Estimates, from a fitted model

Columns: ML-estimated volume per atom [Å³]; ML-estimated modulus of rigidity [gigapascals]
Ga2SiAg2S6, 21.0 21.4
KPd, 29.1 10.2
PrAgB, 18.82 33.6
H8InLiN4, 9.24 19.6
SnH2C2Br8O3, 24.7 4.80
Cs2VGe2O8 (P21/c), 17.87 20.4
Ca15B4P10F12, 18.09 30.9
Tl2Ag3As3O12, 13.98 21.9
LiGa0.8Al0.2H4, 11.55 8.7
InSClO3, 17.68 11.0
MgAgAu, 17.33 26.6
SbISe6Cl6, 30.4 6.1
Rb3H8BiS7, 20.5 6.6
Cs4Si2Au7, 28.7 12.4
monoclinic MnH4C2SO3F (C2/c), 11.54 12.8
cubic K2NaBiF6 (Fm-3m), 17.36 17.9